Learned estimates of DFT results.

SrZn2As2 (0001) [P-3m1] deposited on PtSn (10-10) [P63/mmc] | ML-r2SCAN+rVV10 (remark: this method failed a lab check) | work of separation per unit area 1.11 J/m^2
In (101) [I4/mmm] deposited on ZnTe (100) [F-43m] | ML-r2SCAN+rVV10 (remark: this method failed a lab check) | work of separation per unit area 0.60 J/m^2